Estimates from a network trained on simulations for possibly hypothetical materials

## BiNi2CuO6 in R3
ML-r²SCAN+U results
electron effective mass in the ab plane: 2.02 m0

## Sm3NiSbTe7 in P6_3
ML-r2SCAN results
electron effective mass in the ab plane: 1.18 m0

## KNaEuTaO5 in P4/nmm
ML-r2SCAN results
electron effective mass in the ab plane: 11.8 m0

## TlLaTe4 in P4/nbm
ML-r²SCAN+rVV10 results
electron effective mass in the ab plane: 0.32 m0

## K3Mo(O2)4 in I-42m
ML-r2SCAN results
electron effective mass in the ab plane: 6.9 m0

## RbAgPo in P6_3/mmc
ML-r²SCAN+rVV10 results
electron effective mass in the ab plane: 0.043 m0

## barium metatantalate in P4/m
ML-r2SCAN results
electron effective mass in the ab plane: 1.89 m0

## CoGeF6 in R-3
ML-r²SCAN+U results
electron effective mass in the ab plane: 16.5 m0